Machine-learning estimates, not calculations

crystal  symmetry  system  functional  remark  result
GeO2  P42/mnm  Pd migration by the interstitial mechanism, rutile, charge +2  surrogate r2SCAN meta-GGA  -  migration barrier 1.03 eV
3C-SiC  F-43m  Be on C's site next to Pt on C's site  estimated HSE06 hybrid DFT  -  E_bind (E_F = E_v + E_g/2, positive means attraction) 2.16 eV
Co1 Si2  Fm-3m, no. 225  diffusion of Si-site Mn via Si vacancies, fluorite-type  surrogate r2SCAN meta-GGA  -  migration barrier 1.88 eV
Hf1 O2  P21/c, no. 14  Au interstitial migration, monoclinic, +1 charge state  ML-estimated r2SCAN meta-GGA  -  migration barrier 2.14 eV
wurtzite AlN  P63mc  I on N's site next to Zr on Al's site  surrogate HSE06 hybrid DFT  -  E_bind (p-type limit, E_F = E_v, positive means attraction) -0.97 eV
β-Si3N4  -  Zr–Mn complex (Zr(Si)–Mn(Si))  ML-HSE06 hybrid DFT  -  E_bind ((Mn(Si)-Zr(Si))⁺ from Mn(Si)⁺ + Zr(Si)⁰, positive means attraction) 0.26 eV
wurtzite GaN  P63mc, no. 186  Sc–Ca complex (Sc(Ga)–Ca(Ga))  estimated HSE06 hybrid DFT  shallow levels aren't counted  charge-state transition level (0/-) referenced to the VBM 0.52 eV
zinc-blende InP  F-43m  Nb on In's site next to P on In's site  ML-predicted HSE06 hybrid DFT  -  E_bind ((Nb(In)-P(In))³⁺ from Nb(In)⁺ + P(In)²⁺, positive means attraction) -0.36 eV